# Surrogate-model predictions for materials that may not exist (not calculations)

hexagonal Hf(10-10) deposited on cubic BaSnO3(100), fit 3 was studied in ML-r²SCAN+rVV10, where its dipole potential step across the interface equals 0.52 eV. Within ML-r²SCAN+rVV10, rhombohedral Ti5Al2C3(0001) deposited on orthorhombic InVO4(001) is found to have a dipole potential step across the interface of 0.81 eV. Within ML-r²SCAN+rVV10, cubic TiC(100) deposited on hexagonal LiO(10-12) is found to have a dipole potential step across the interface of 0.71 eV. rhombohedral B(11-20) deposited on cubic InSb(100) was studied in ML-r²SCAN+rVV10, where its dipole potential step across the interface equals 0.04 eV.